Estimated by a model fitted to DFT

I-4 Ni3P(100) on Pm-3m YZn(110) was studied in ML-r2SCAN+rVV10, where its ideal work of separation equals 3.48 J m-2.